Compound, Symmetry, Functional, G-modulus [GPa]
Sr5Mg19Si12, P-62m, ML-r2SCAN meta-GGA, 43